A fitted model's guesses (not simulated directly).

When CoB(110) (Pnma) on top of CdTe(100) (F-43m) is calculated with ML-r2SCAN+rVV10 with HSE06 band edges (remark: this method failed a lab check), the electron barrier is 0.52 eV.
We ran ML-DFT (r2SCAN) on Ni1 Pt3 Si4 Y2 (P-4m2) and found that its shear modulus is 55 GPa.
When ordered BaI3.5Br0.5 (Fd-3) is calculated with ML-DFT (r2SCAN), the bulk modulus is 14.3 GPa.
We ran ML-r2SCAN+rVV10 on a neutral germanium monovacancy (V_Ge) in Ge3 In1 Te4 (Pm) (Ge-rich conditions) and found that its formation energy is -0.16 eV.